Approximate values: calculated results with some random noise added.

When Mn(i) migration in β-Ga2O3 (q = +2, unpaired electrons: 5) is treated with approximate HSE06 hybrid DFT, the migration energy barrier along the [0 1 0] direction is 0.8 eV.
The predicted grain boundary segregation energy per defect for the S-decorated Σ7(123) GB in Rh (interstitial position 1), using approximate r2SCAN meta-GGA, is -1.48 eV.
This section concerns SnSe (010) [Cmcm] contacted by Pd2B (010) (remark: this method failed a lab check: a barrier's change between two metals on one substrate), whose barrier height Φ_Bn in approximate r2SCAN+rVV10 with HSE06 band edges is 0.29 eV.
The approximate r2SCAN meta-GGA prediction for the CBO (Al0.25Ga0.75As relative to GaAs) of the Al0.25Ga0.75As/GaAs(001) interface is 0.27 eV.
At the approximate HSE06 hybrid DFT level, the binding energy for neutral pair from neutral constituents (isolated defects minus complex) for the vacancy–S complex (V(P)–S(P)) in zincblende GaP (remark: the host may rearrange around S_P–v_P(0); S_P–v_P can rearrange into a lower defect; v_P can rearrange into a lower defect) is 2.1 eV.
Next is the H–H complex (H(i)–H(i)) in h-BN (P63/mmc), where approximate HSE06 hybrid DFT puts the binding energy for neutral pair from neutral constituents (isolated defects minus complex) at 3.90 eV.
Note that the approximate r2SCAN meta-GGA diffusion activation energy Q for the Pd–vacancy pair moving on the Pt sublattice in fcc Pt is about 1.82 eV.
The approximate r2SCAN meta-GGA functional places the energy change on moving the impurity from the main interface site to the In site in the bulk of InP for Mn in place of Al or In at the interface of In0.5Al0.5As on InP(001) (1.43×10¹⁴ per cm²) at 0.06 eV.
Note on TeO2 (110) deposited on Tm2O2S (0001) (remark: 4f levels left out): VBO (TeO2 relative to Tm2O2S) with approximate r2SCAN+rVV10 with HSE06 band edges is -1.26 eV.
For Si in place of Ge at the interface of GaAs on Ge(110) (1.46×10¹⁴ per cm²), approximate r2SCAN meta-GGA gives the solute segregation energy ΔE_seg referenced to a bulk-like site in Ge as about -0.05 eV.
With the approximate PBE0 functional, the metastable (2-/3-) level relative to the valence band maximum for the Ge–Ge complex (Ge(Y)–Ge(Y)) in cubic Y2O3 (Ia-3) works out to about 6.1 eV.
Next is the Ge–C complex (Ge(Zr)–C(O)) in monoclinic ZrO2, where approximate HSE06 hybrid DFT puts the binding energy for neutral pair from neutral constituents (isolated defects minus complex) at 1.52 eV.
